InGa11Se17 (P63/mmc), (0001) surface plane, from the bulk band edges by ML-HSE06 → ionization potential 5.80 eV
K3LaY2Se6 (F-43m) by ML-r²SCAN+rVV10 → electron effective mass 0.67 m_e